Output of a DFT surrogate (not simulated directly).

Ag (P63/mmc), dilute Al impurity | ML-r²SCAN | heat of solution from its element: -0.16 eV
BaYNpN4 (I4mm) | ML-r²SCAN | mean electron effective mass: 12.0 electron masses
CuGaSi2As4 (I-42m) | ML-r²SCAN | mean lattice thermal conductivity with one isotope of each element at 300 K by the Boltzmann equation in r2SCAN: 30.2 W/(m K)
TlAuAgPd (F-43m) | ML-r²SCAN | plasma frequency: 7.51 eV
Ac4AsTe3 (Cmmm) | ML-r2SCAN+rVV10 | formation energy: -1.83 eV per atom
amorphous Si55P24Al21 oxide | ML-r2SCAN+rVV10 (remark: a learned potential made the glass) | density: 2.32 g/cm³
a-SiO2/(Ca,V)Ox/a-HfO2 (interlayer with Ca:V = 50:50 and 3.6×10¹⁴ cations cm⁻²) | ML-r²SCAN (remark: a learned potential made the glass; this method failed a lab check; the HfO2 is largely crystalline) | threshold shift: -0.462 V
MoTi5N6 (C2/m) | ML-r²SCAN | predicted band gap: 0.00 eV
(110)-oriented Ag2CaGe surface (Cmc21) | ML-r²SCAN | surface energy: 0.83 J/m²
AlRu6Ge (P4/mmm) | ML-r²SCAN | predicted band gap: 0.00 eV
Ba0.5Sr0.5Hf0.5Sn0.5O3/NaNbO3 heterostructure on Ba0.5Ca0.5Hf0.25Sn0.75O3(001) | an ML model of a dielectric-dependent hybrid with spin–orbit coupling (remark: this method failed a lab check) | hole barrier from the first layer into the second: -0.69 eV
Ag2RhF6 (Pnnm) | ML-r²SCAN | plasma frequency: 0.67 eV